Machine-learning estimates, not calculations

[ML-predicted HSE06] diamond-cubic Si, vacancy-mediated Mg diffusion on the Si sublattice, 2+ charge state: migration barrier = 1.63 eV
[ML-r2SCAN] Sc2O3 (space group Ia-3), Pt migration by the interstitial mechanism, bixbyite, charge +2: migration barrier = 1.82 eV
[ML-r2SCAN] zinc blende AsGa, interstitial C (C_i) diffusion, 2- charge state: migration barrier = 1.04 eV
[surrogate r2SCAN] bixbyite O3Y2, vacancy-mediated Cl diffusion on the O sublattice, 1+ charge state: migration barrier = 2.69 eV